To the reader: each result here is what a machine-learned model estimates the named functional would give, not a calculation or measurement. Some random noise has been added.

System: interstitial Al next to interstitial O in MgO (Fm-3m); functional: ML-predicted HSE; Eb (neutral defects, energy released on pairing): 7.6 eV.
When one vanadium atom in an interstitial position at the interface that Si(111) forms with Ti3Ga (remark: an idealized interface) is treated with ML-predicted r²SCAN, the interface segregation energy is -3.1 eV.
The ML-predicted HSE binding energy (positive if they attract) (between neutral defects) for a Ba–Cr defect pair (Ba_B–Cr_i) in c-boron nitride is 5.6 eV.
In the ML-predicted HSE description of a single carbon interstitial trapped by a monovacancy with four Bi substituted in its first shell in Si (remark: all defects neutral), the interstitial-to-cluster binding energy is 0.28 eV.
The ML-predicted r²SCAN result for the bulk-to-interface transfer energy (dopant energy at the best interface site minus that in the semiconductor) of the Nb_i defect in the interfacial region of Zn/Si(111) (remark: an idealized interface) is about -1.7 eV.
As for arsenic substituting for Ge in the interfacial region of PdIn/Ge(100) (remark: an idealized interface), the interfacial dopant segregation energy with ML-predicted r²SCAN comes out at -1.04 eV.
For the segregation energy (minimum dopant energy over interface sites minus its energy within the semiconductor) for an extra sodium atom between lattice sites sitting between the HfGe (FeB type) film and the SiGe(100) surface (remark: an idealized interface), the ML-predicted r²SCAN value is -1.5 eV.
With exchange and correlation described by ML-predicted HSE, the complex binding energy (positive means attraction) for neutral pair from neutral constituents for a nearest-neighbor Cd_Ge–Ca_Si pair in zinc-blende Si0.5Ge0.5 (compositionally ordered alloy) is 2.0 eV.
Next is the Mo(110)/tetragonal zirconia-structured HfO2(101) interface after the addition of oxygen at an areal density of 7.4 nm^-2 (remark: not checked against measurements), where ML-predicted r²SCAN puts the interfacial work of separation at 1.1 J/m^2.
